Estimated by a model fitted to DFT

RbYS₂(101̄4) on AlPO₄(101̄0) | ML-estimated r²SCAN+rVV10 | work of separation: 0.5 J/m2
WSi₂(001) (molybdenum disilicide structure)/Tl(0001) interface | ML-estimated r²SCAN+rVV10 (remark: this method has passed no lab check, and failed one on pairs that react) | work of separation: 1.5 J/m2
P6222 NbSi2(0001) on R-3c Al2O3(0001) | ML-estimated r²SCAN+rVV10 (remark: this method failed a lab check: work of separation) | work of separation: 1.6 J/m2
Fe₂B(001) on Co₂MnAl(100) | ML-estimated r²SCAN+rVV10 | work of separation: 4.8 J/m2
Li₃TaO₄(001) on ZnGa₂O₄(100) | ML-estimated r²SCAN+rVV10 | work of separation: 1.6 J/m2
YNi₂(110) on Pt₂Ge₃(100) | ML-estimated r²SCAN+rVV10 | work of separation: 3.5 J/m2
SrTl(110) on Ti₃Se₄(101̄0) | ML-estimated r²SCAN+rVV10 | work of separation: 1.1 J/m2
I4/m Nb21S8(100) on P63/mmc InGaO3(0001) | ML-estimated r²SCAN+rVV10 (remark: this method failed a lab check: work of separation) | work of separation: 2.7 J/m2